| Compound | Method | Remark | Separation energy per unit area [J/m^2] |
|---|---|---|---|
| two-layer MoAg2Se4 slab | ML-r²SCAN+rVV10 | this method failed a lab check | 0.290 |
| two-layer CuGaP2Se6 slab | ML-r²SCAN+rVV10 | this method failed a lab check | 0.279 |
| bilayer SnTe2 (group 160) | ML-r²SCAN+rVV10 | this method failed a lab check | 0.323 |
| bilayer (BrO)2SO4 | ML-r²SCAN+rVV10 | this method failed a lab check | 0.209 |
| two-layer Ta2CSe2 slab | ML-r²SCAN+rVV10 | this method failed a lab check | 0.382 |
| bilayer ThTe3 | ML-r²SCAN+rVV10 | this method failed a lab check | 0.294 |
| two-layer AsS slab | ML-r²SCAN+rVV10 | this method failed a lab check | 0.275 |
| bilayer CdBr2 | ML-r²SCAN+rVV10 | this method failed a lab check | 0.185 |
| bilayer SrHI | ML-r²SCAN+rVV10 | this method failed a lab check | 0.251 |
| two-layer Nb3RhCe8 slab | ML-r²SCAN+rVV10 | this method failed a lab check | 0.383 |
| two-layer Ta2Te slab | ML-r²SCAN+rVV10 | this method failed a lab check | 0.524 |
| two-layer TiMnSeO6 slab | ML-r²SCAN+rVV10 | this method failed a lab check | 0.433 |
| bilayer PdS | ML-r²SCAN+rVV10 | this method failed a lab check | 0.496 |
| two-layer InAs2Te4Cl slab | ML-r²SCAN+rVV10 | this method failed a lab check | 0.303 |
| two-layer NbNi2Se2 slab | ML-r²SCAN+rVV10 | this method failed a lab check | 0.378 |
| two-layer WSSe slab | ML-r²SCAN+rVV10 | this method failed a lab check | 0.353 |
| bilayer ZnI2 (group 166) | ML-r²SCAN+rVV10 | this method failed a lab check | 0.189 |
| two-layer MgGa2Se4 slab | ML-r²SCAN+rVV10 | this method failed a lab check | 0.246 |
| two-layer CuSe slab | ML-r²SCAN+rVV10 | this method failed a lab check | 0.374 |
| bilayer SnSiTe | ML-r²SCAN+rVV10 | this method failed a lab check | 0.329 |
| two-layer CoClS4 slab | ML-r²SCAN+rVV10 | this method failed a lab check | 0.292 |
| two-layer CuTi2I slab | ML-r²SCAN+rVV10 | this method failed a lab check | 0.344 |
| two-layer YCBr slab | ML-r²SCAN+rVV10 | this method failed a lab check | 0.226 |
| two-layer Mg(OH)2 slab | ML-r²SCAN+rVV10 | this method failed a lab check | 0.553 |
| bilayer NbVSe4 | ML-r²SCAN+rVV10 | this method failed a lab check | 0.352 |
| two-layer ScS2 slab | ML-r²SCAN+rVV10 | this method failed a lab check | 0.336 |
| bilayer Mn2Ga2Se5 | ML-r²SCAN+rVV10 | this method failed a lab check | 0.272 |
| bilayer PtI4 | ML-r²SCAN+rVV10 | this method failed a lab check | 0.267 |
| two-layer SrMgP2Se6 slab | ML-r²SCAN+rVV10 | this method failed a lab check | 0.235 |
| bilayer ZnSbSe2F | ML-r²SCAN+rVV10 | this method failed a lab check | 0.358 |
| two-layer TiSbS4 slab | ML-r²SCAN+rVV10 | this method failed a lab check | 0.303 |
| two-layer CoCl2 slab | ML-r²SCAN+rVV10 | this method failed a lab check | 0.207 |